Within ML-r2SCAN with HSE06's shift, a-SnTeS (atomic ratio Sn:Te:S = 35:33:32) (remark: a learned potential made the glass; this method failed a lab check) is found to have an estimated Tauc gap of 0.6 eV.
Within ML-r2SCAN with HSE06's shift, a-B₃₄.₄La₉.₁O₃₉N₁₇.₅ (remark: a learned potential made the glass; this method failed a lab check) is found to have an estimated Tauc gap of 4.9 eV.
a-SiAs (atomic ratio Si:As = 31:69) was studied in ML-r2SCAN with HSE06's shift (remark: a learned potential made the glass; this method failed a lab check), where its estimated Tauc gap equals 1.3 eV.
Within ML-r2SCAN with HSE06's shift, a-P$_{0.64}$Hf$_{0.36}$O$_{2.32}$ (remark: a learned potential made the glass; this method failed a lab check) is found to have an estimated Tauc gap of 6.5 eV.
amorphous La33Si28Mo26Sr13 oxynitride with 44% N was studied in ML-r2SCAN with HSE06's shift (remark: a learned potential made the glass; this method failed a lab check), where its estimated Tauc gap equals 3.4 eV.
a-Bi₃₆.₉Al₃.₇O₅₆.₄N₃ was studied in ML-r2SCAN with HSE06's shift (remark: a learned potential made the glass; this method failed a lab check), where its estimated Tauc gap equals 2.9 eV.
amorphous Al69Si17Ti14 oxide was studied in ML-r2SCAN with HSE06's shift (remark: a learned potential made the glass; this method failed a lab check), where its estimated Tauc gap equals 4.4 eV.
a-Ti₂₈.₁Mg₆Ta₁.₁O₆₄.₉ was studied in ML-r2SCAN with HSE06's shift (remark: a learned potential made the glass; this method failed a lab check), where its estimated Tauc gap equals 4.1 eV.
Within ML-r2SCAN with HSE06's shift, a-InBiSe (atomic ratio In:Bi:Se = 41:16:43) (remark: a learned potential made the glass; this method failed a lab check) is found to have an estimated Tauc gap of 0.7 eV.
Within ML-r2SCAN with HSE06's shift, a-Sn₁₇.₇Ge₈.₇Si₇O₆₆.₇ (remark: a learned potential made the glass; this method failed a lab check) is found to have an estimated Tauc gap of 3.1 eV.
Within ML-r2SCAN with HSE06's shift, amorphous Ge54Te24S14Se8 (remark: a learned potential made the glass; this method failed a lab check) is found to have an estimated Tauc gap of 0.5 eV.
Within ML-r2SCAN with HSE06's shift, a-Si₂₃.₆Al₅.₄Zn₅.₁La₂.₂O₆₃.₇ (remark: a learned potential made the glass; this method failed a lab check) is found to have an estimated Tauc gap of 6.2 eV.
amorphous Ga62Se22In10Pb6 oxide was studied in ML-r2SCAN with HSE06's shift (remark: a learned potential made the glass; this method failed a lab check), where its estimated Tauc gap equals 3.8 eV.
Within ML-r2SCAN with HSE06's shift, amorphous Al75Hf15Sc10 oxide (remark: a learned potential made the glass; this method failed a lab check) is found to have an estimated Tauc gap of 5.9 eV.
amorphous La46Si44Nb10 oxide was studied in ML-r2SCAN with HSE06's shift (remark: a learned potential made the glass; this method failed a lab check), where its estimated Tauc gap equals 5.0 eV.
Within ML-r2SCAN with HSE06's shift, a-GeTeSe (atomic ratio Ge:Te:Se = 32:20:48) (remark: a learned potential made the glass; this method failed a lab check) is found to have an estimated Tauc gap of 1.0 eV.
amorphous Nb53Zr39Si8 oxynitride with 47% N was studied in ML-r2SCAN with HSE06's shift (remark: a learned potential made the glass; this method failed a lab check), where its estimated Tauc gap equals 3.0 eV.
amorphous Te57Hf26Ge12Si5 oxide was studied in ML-r2SCAN with HSE06's shift (remark: a learned potential made the glass; this method failed a lab check), where its estimated Tauc gap equals 3.9 eV.
a-Zr₁₇W₁₂.₃O₇₀.₈ was studied in ML-r2SCAN with HSE06's shift (remark: a learned potential made the glass; this method failed a lab check), where its estimated Tauc gap equals 4.2 eV.
Within ML-r2SCAN with HSE06's shift, amorphous Ta58W34Te8 oxide (remark: a learned potential made the glass; this method failed a lab check) is found to have an estimated Tauc gap of 4.1 eV.
Within ML-r2SCAN with HSE06's shift, a-HfSbSe (atomic ratio Hf:Sb:Se = 14:8:78) (remark: a learned potential made the glass; this method failed a lab check) is found to have an estimated Tauc gap of 1.5 eV.
Within ML-r2SCAN with HSE06's shift, a-Mg₂₁.₅Te₁₉O₅₉.₅ (remark: a learned potential made the glass; this method failed a lab check) is found to have an estimated Tauc gap of 3.9 eV.
amorphous Sn63Nb20Ga17 oxide was studied in ML-r2SCAN with HSE06's shift (remark: a learned potential made the glass; this method failed a lab check), where its estimated Tauc gap equals 3.3 eV.
Within ML-r2SCAN with HSE06's shift, a-Nb$_{0.6}$Ba$_{0.23}$Ge$_{0.09}$Si$_{0.08}$O$_{2.07}$ (remark: a learned potential made the glass; this method failed a lab check) is found to have an estimated Tauc gap of 4.4 eV.